## Hf<sub>2</sub>Zr<sub>4</sub>Mo<sub>2</sub>WN<sub>10</sub> [C2/m]
ML-DFT (r2SCAN) results
SOC-corrected formation energy: -1.4 eV/atom

## Sm<sub>2</sub>PdGa<sub>2</sub> [C2/m]
ML-DFT (r2SCAN) results
volume-specific absorption cross-section σ<sub>abs</sub>/V of a small sphere in H₂O (700–1350 nm): 5.9 μm²/μm³

## Sc2AlSn2 [P4/mbm]
ML-DFT (r2SCAN) results
ρλ product along the best axis: 19 ×10⁻¹⁶ Ω m²

## Be(HSeO<sub>3</sub>)<sub>2</sub> [P-1]
ML-r2SCAN+rVV10 results
average sound velocity: 2.7 km s⁻¹

## SiNiSnS [P4/mmm]
ML-DFT (r2SCAN) results
reflectance at a wavelength of 450 nm: 50 %

## BiPt<sub>7</sub>O<sub>15</sub>F [P1]
ML-hybrid DFT (HSE06) results
ρ: 11 g/cm^3

## Cs2LiYbCl6 [Fm-3m]
ML-r2SCAN+rVV10 shifted to the HSE06 gap results
estimated optical absorption onset relative to E<sub>g</sub>: 0.05 eV

## Ca<sub>4</sub>Rh<sub>2</sub>Pd [R-3m]
ML-DFT (r2SCAN) results
interband contribution to ε<sub>2</sub> at 5 eV: 4.0

## CaSc4Ni2Ag [Immm]
ML-DFT (r2SCAN) results
solar absorptance of an opaque sample: 44 %

## HgCoO<sub>2</sub> [R-3m]
ML-DFT (r2SCAN) results
sub-bandgap reflectance: 0.27

## BaMg<sub>9</sub>Pd<sub>3</sub> [C2/m]
ML-DFT (r2SCAN) results
Q<sub>LSP</sub> (−ε′/ε″) at 633 nm: 1.4

## SrAg<sub>2</sub>GeS<sub>4</sub> [I222]
ML-DFT (r2SCAN) results
max. piezo charge constant d (shear mode): 7 pC/N